These calculated values have been blurred a little, so none is exact

InP (F-43m), vacancy-mediated N diffusion, zinc-blende, on P's site, paired with a vacancy of P, charge +1 by approximate r2SCAN -> migration barrier (in all three dimensions) 2.65 eV
rutile GeO2, As_i, q = +3 by approximate r2SCAN -> long-range migration barrier (along [0 1 0]) 2.46 eV
bixbyite Y2O3, Ga_Y with a neighbouring V_Y in charge state -3 by approximate r2SCAN -> kinetic barrier to long-range diffusion (in all three dimensions) 1.67 eV
ZrSiO4, Mn atom at an interstitial site carrying total charge +3, zircon-type, unpaired electrons: 4 by approximate r2SCAN -> energy barrier for diffusion (excluding formation) (along [0 0 1]) 0.73 eV
Al2O3 (R-3c), Ar in interstitial configuration with charge 0, corundum by approximate r2SCAN (remark: The lowest form's or the saddle's largest moves, in the smaller cell and then in HSE06, add up to over 0.8 Å, so HSE06's value is less sure) -> kinetic barrier to long-range diffusion (within the (0 0 1) plane) 1.17 eV
MgO, N on O moving with a neighbouring V_O carrying total charge +1, rock-salt by approximate HSE06 -> long-range migration barrier (in all three dimensions) 2.6 eV
GaP (F-43m), Au migration by the interstitial mechanism, zinc-blende, charge +1 by approximate HSE06 -> hopping barrier for long-range diffusion (in all three dimensions) 0.19 eV
AlN, Hf substituting Al and migrating via a Al vacancy with charge -2, wurtzite by approximate r2SCAN -> activation energy for migration (in all three dimensions) 2.54 eV
ZnO (P63mc), mobile interstitial P with charge +3, wurtzite by approximate HSE06 (remark: In r2SCAN a form with the displaced host atom further from the guest, or the host further rearranged, lies up to 0.3 eV below the lowest compact form; At the lowest form or the saddle a carrier is only weakly bound, and spreads over much of the supercell) -> diffusion barrier (within the (0 0 1) plane) 0.99 eV
YOF (R-3m), B hopping via vacancies, rhombohedral, on Y's site, paired with a vacancy of Y, charge -3 by approximate HSE06 (remark: The lowest form's or the saddle's largest moves, in the smaller cell and then in HSE06, add up to over 0.8 Å, so HSE06's value is less sure) -> migration barrier (within the (0 0 1) plane) 2.54 eV
Si (Fd-3m), In_Si–V_Si complex in the 0 charge state, diamond-cubic, unpaired electrons: 1 by approximate r2SCAN -> migration barrier (in all three dimensions) 2.91 eV
HfO2 (Pca21), vacancy-mediated nitrogen diffusion, polar orthorhombic, on O's site, paired with a vacancy of O, charge +1 by approximate r2SCAN -> rate-limiting migration barrier (along [0 0 1]) 1.25 eV
Sc2O3 (Ia-3), vacancy-mediated B diffusion, bixbyite, on Sc's site, paired with a vacancy of Sc, charge -3 by approximate r2SCAN -> migration energy (in all three dimensions) 2.46 eV